Estimates, from a fitted model

Columns: ML-estimated thermal conductivity k [W/(cm K)]; ML-estimated Debye characteristic temperature [K]
ZnGa2GeS6 is 0.0212 307
KDySe2 is 0.0272 236
P41 Nd2Sn2Te7 is 0.0057 178
Ag0.1Ge0.9 is 0.138 270
cubic Ti0.3Si0.7N (Fm-3m) is 0.396 857
In2Ga8Ag2SnSe17 is 0.0111 216
KSe2 is 0.0086 165
I4/mmm Mn2TlS2 is 0.0220 200